Surrogate-model predictions

| formula | method | remark | work of separation [J/m²] |
|---|---|---|---|
| cubic LaMg(100) on a cubic LaPt2(110) substrate | ML-r2SCAN+rVV10 | - | 3.01 |
| ilmenite-type CaSnO3(10-14) on a cubic TlBr(110) substrate | ML-r2SCAN+rVV10 | - | 0.84 |
| trigonal Ta2C(10-10) on a cubic PbSe(110) substrate | ML-r2SCAN+rVV10 | this method failed a lab check: work of separation | 2.42 |
| Al(111) on top of B-terminated TiB2(0001) (aluminium diboride type) | ML-r2SCAN+rVV10 | this method has passed no lab check, and failed one on pairs that react | 3.44 |